A fitted model's guesses.

| formula | space group | system | functional | result |
|---|---|---|---|---|
| CuMgAuO4 | Imma | - | ML-r²SCAN | effective mass (holes) 2.5 m₀ |
| PbHF3 | No. 11 | - | ML-r²SCAN | effective mass (holes) 2.3 m₀ |
| Na2SeBr4Cl2 | No. 139 | - | ML-r²SCAN+rVV10 | effective mass (holes) 1.4 m₀ |
| C16H9N3O2 | No. 9 | - | ML-r²SCAN+rVV10 | effective mass (holes) 7 m₀ |
| CuPaF5 | No. 15 | - | ML-r²SCAN+rVV10 | effective mass (holes) 17 m₀ |
| Hg2GaTe3Br | No. 7 | - | ML-r²SCAN+rVV10 | effective mass (holes) 0.6 m₀ |
| AlF3 (aluminium fluoride) | No. 127 | - | ML-r²SCAN | effective mass (holes) 4 m₀ |
| Cd14GeSe16 | No. 9 | - | ML-r²SCAN+rVV10 | effective mass (holes) 1.0 m₀ |
| Ca2MgZn3Cd6O12 | No. 5 | - | ML-r²SCAN | effective mass (holes) 2.0 m₀ |
| BaV3(PO4)2F2 | No. 5 | - | ML-r²SCAN+U | effective mass (holes) 24 m₀ |
| Re4PS8Br2 | No. 2 | - | ML-r²SCAN+rVV10 | effective mass (holes) 3 m₀ |
| YCrO3 (yttrium chromite) | No. 221 | - | ML-r²SCAN+U | effective mass (holes) 2.5 m₀ |
| Mg3Zn3SiPt3O13 | No. 2 | - | ML-r²SCAN | effective mass (holes) 2.7 m₀ |
| SrAs2S4 | P1 | - | ML-HSE06 with spin-orbit coupling where it matters, averaged at 300 K, over all directions | average effective mass of holes with the HSE06 hybrid functional 1.4 m₀ |
| NaZn2(SO3)2(OH)·H2O | No. 2 | - | ML-r²SCAN+rVV10 | effective mass (holes) 5 m₀ |
| Fe2CrSbO6 | P21/c | - | ML-r²SCAN+U | effective mass (holes) 13 m₀ |
| C14H18N2Ca2O14 | No. 2 | - | ML-r²SCAN+U+rVV10 | effective mass (holes) 10 m₀ |
| K3Li2IO6 | No. 12 | - | ML-r²SCAN, without spin-orbit coupling, averaged at 300 K, over all directions | mean hole effective mass m_h* 6 m₀ |
| Cs2LiRuI6 | No. 164 | - | ML-r²SCAN+rVV10 | effective mass (holes) 2.4 m₀ |
| Cr2S2ICl | Pmm2 | - | ML-r²SCAN+rVV10 | effective mass (holes) 0.6 m₀ |
| Ag2Hg2SiTeS4 | P21 | carriers: holes | ML-HSE06 with spin-orbit coupling where it matters, averaged at 300 K, over all directions | average effective mass of holes with the HSE06 hybrid functional 1.0 m₀ |
| CsTl5Cl6 | P-3m1 | - | ML-r²SCAN+rVV10 | effective mass (holes) 0.9 m₀ |
| C9H7KO7 | No. 2 | - | ML-r²SCAN+rVV10 | effective mass (holes) 14 m₀ |
| Ti2Nb4VNiO12 | No. 146 | - | ML-r²SCAN+U | effective mass (holes) 7 m₀ |